monoclinic Tl<sub>2</sub>Mg<sub>3</sub>Cl<sub>8</sub> (#12) by ML-r²SCAN+rVV10 shifted to the HSE06 gap → Abbe number 31.2
rhombohedral Rb<sub>2</sub>K<sub>3</sub>NaBr<sub>6</sub> (#160) by ML-r²SCAN+rVV10 → magnetic moment 0.000 μB/atom